Machine-learning estimates for materials that may not exist (not first-principles results):

crystal  symmetry  theory  plasma energy ħω_p [eV]
Ca3Zn4B2  C2/m  ML-DFT-r2SCAN  3.9